Surrogate-model predictions

formula  method  remark  work of separation [J/m²]
TiO2(101) (anatase type) with an AgMg(110) overlayer  ML-r2SCAN+rVV10  this method failed a lab check: a work of adhesion's change between two substrates  0.98
PbO(100)/Mg2PN3(100) interface  ML-r2SCAN+rVV10  -  0.56
SnO(001)/K3AuO(110) interface  ML-r2SCAN+rVV10  -  0.26
I4/m Nb4N5(001) on Fm-3m NaH(100)  ML-r2SCAN+rVV10  this method failed a lab check: work of separation  1.24
Pnma Ni3B(010) on C2/m HgCdO2(11-1)  ML-r2SCAN+rVV10  this method failed a lab check: work of separation  2.21
Bi(01-15)/BaPd(010) interface  ML-r2SCAN+rVV10  -  1.07
CuAl2(110)/TiSb2(110) interface  ML-r2SCAN+rVV10  -  1.84
AgBr(100)/Li2O(111) interface  ML-r2SCAN+rVV10  -  0.4